Surrogate-model predictions

| Compound | Functional | Remark | Work of separation (WoS) [J/m²] |
|---|---|---|---|
| Cmcm Hf3AlN(001) on P63/mmc TaS2(0001) | estimated r2SCAN+rVV10 | - | 2.74 |
| Cs(110) deposited on LiO(11-20) | estimated r2SCAN+rVV10 | this method failed a lab check: work of separation | 0.71 |